# Predictions of a model fitted to DFT for materials that may not exist (not first-principles results)

Formula, Space group, Functional, Shear modulus [GPa]
Ag13Na3Cs3I17Cl2, P-1, ML-r²SCAN+rVV10, 6